Every entry in this file is a machine-learned estimate of what the listed functional would return, not a calculated or measured result. Some random noise has been added.

Next is the first-neighbour pair formed by an empty Ga lattice site and substitutional Co on the Ga site in zinc-blende GaAs, where ML-predicted HSE06 puts the defect-pair binding energy (all species neutral, positive for attraction) at 0.4 eV.
In ML-predicted HSE06, the pair binding energy associated with a defect pair in fluorite CeO2 with an interstitial C atom next to the Ru_i defect (remark: all defects neutral) is 2.4 eV.
Entry for Mo(110) on TaN(001) (rock salt structure) with S at an areal density of 4.2 nm^-2 trapped beneath the film (remark: not checked against measurements): ML-predicted r2SCAN relaxed separation work (lower of the values for leaving the impurity on the film or on the substrate) = 1.4 J/m2.
The entry for a pair of adjacent defects in SiGe, ordered as zinc blende (the real alloy is random) comprising a single Ba atom replacing Ge and one Au atom in place of a host Ge atom records the ML-predicted HSE06 binding energy (neutral pair relative to its separate neutral parts, positive if bound) as about 1.0 eV.
What does ML-predicted HSE06 give for the binding energy of the defect formed when the Si monovacancy captures interstitial Co in Si2N2O (remark: all defects neutral)? 9.6 eV.
For the Tl (hcp)/Ge(001) interface with one C atom in place of a host Ge atom (remark: an idealized interface), the ML-predicted r2SCAN interfacial segregation energy is -0.25 eV.
In the ML-predicted HSE06 description of the P_Al substitutional defect and Pt at an interstitial site in adjacent positions in the AlN (P63mc) lattice, the pair dissociation energy (energy needed to split the neutral pair into isolated neutral defects) is 1.94 eV.
When the Nb(110)/B-ended CuAl2-type Ta2B(001) interface after the addition of Zr at a coverage of 0.44 ML (remark: not checked against measurements) is treated with ML-predicted r2SCAN, the relaxed work of separation (impurity left on the energetically preferred surface) is 2.4 J/m2.
For reference, the ML-predicted r2SCAN+rVV10 relaxed work of separation (impurity left on the energetically preferred surface) for Co-ended FeSi-type CoSi(111) covered first with F at a coverage of 1/3 ML and then with CoAl(110) (remark: this method has passed no lab check, and failed one on pairs that react) is about 1.2 J/m².
Density functional theory with ML-predicted HSE06 puts the pair binding energy (neutral charge states, negative if unbound) for the Ca-on-Si substitution with S at a site normally held by Si as its nearest neighbour in SiGe at about 1.6 eV.
The ML-predicted r2SCAN+rVV10 data give the impurity-modified work of separation for an interface holding 11.0 atoms/nm² of H between Cd(0001) and LiNbO3(11-20) (lithium niobate structure) (remark: this method failed a lab check: a work of adhesion's change between two substrates) as 0.41 J/m².
If ML-predicted HSE06 is used for the Au_i defect immediately neighbouring one Sn atom in place of a host Ge atom in SiGe, ordered as zinc blende (the real alloy is random), the resulting neutral-state binding energy is 0.25 eV.
Checked the ML-predicted r2SCAN work of adhesion (energy per area to part the interface into relaxed surfaces, leaving the impurity where the energy is lower) for Rh(111) on rock salt-type VN(001) with Cl at a coverage of 1/3 ML between them (remark: not checked against measurements) and got 0.4 J/m².
Question: For a layer of Hf(0001) on a substrate of anti-CdI2-type Ta2C(01-11) with an amount of C equivalent to 0.58 ML sandwiched between them (remark: this method has passed no lab check, and failed one on pairs that react), what is the relaxed work of adhesion in ML-predicted r2SCAN+rVV10? Answer: 4.7 J/m2.
[ML-predicted r2SCAN+rVV10] The relaxed work of separation (impurity left on the energetically preferred surface) for the Sn(100)/Pd2Si(11-21) (Fe2P structure) interface with B at 1/2 monolayer coverage (remark: this method has passed no lab check, and failed one on pairs that react) is 1.5 J/m2.
Question: For the Ta_i defect at the boundary between Si(001) and a film of amorphous Ho2Si2O7 (remark: an idealized interface; a learned potential made the glass), what is the interfacial dopant segregation energy in ML-predicted r2SCAN? Answer: -0.3 eV.
